# A fitted model's guesses for materials that may not exist

We ran ML-r²SCAN with HSE06's shift on amorphous Si84La10Ca6 oxide (remark: a learned potential made the glass; this method failed a lab check) and found that its estimated Tauc gap is 6.67 eV.
When the (001) surface of SrPdAl6 [P4/mmm] is calculated with ML-r2SCAN, the work function is 3.03 eV.